monoclinic BiScS₃ (space group P2₁/c), at 300 K by ML-r2SCAN+rVV10 → lattice thermal conductivity κ_l in the absence of isotopic disorder 1.60 W/(m K)
monoclinic Sc₆O₅ (space group C2/m) by ML-r2SCAN → estimated band-gap energy 0.00 eV
Sr2CaSb3Br14Cl7 (space group P1) by ML-HSE06 → estimated band-gap energy 2.01 eV
cubic TiIr₃(2 2 1) slab (space group Pm-3m) by ML-r2SCAN → surface formation energy 3.02 J/m^2
monoclinic Ba₂Y₂O₅ (space group C2/m), N_O defect by ML-r2SCAN with HSE06 band edges (remark: further charges may be stable) → transition level ε(-/0) measured from the VBM 1.97 eV
Zr2TcSi2 (space group P4/mbm) by ML-r2SCAN → estimated band-gap energy 0.00 eV
orthorhombic ZrV₃B(2 1 2) slab (space group Pnma) by ML-r2SCAN → workfunction 3.83 eV
tetragonal zirconia-structured HfO₂(001) with a Cd(0001) overlayer by ML-r2SCAN+rVV10 with HSE06 band edges → n-type Schottky barrier height 1.23 eV
amorphous Si42N35H23 at 2.725 g/cm³ by ML-r2SCAN+rVV10 (remark: a learned potential made the glass) → formation energy per atom -0.57 eV/atom
HgCdSe2 (space group Pna21) by ML-HSEsol → optical dielectric constant 7.73
A-type promethium(III) oxide by ML-r2SCAN+rVV10 → compression modulus 146 GPa
Mg2HfZrO6 (space group R3) by ML-HSE06 → formation energy from the elements -3.26 eV/atom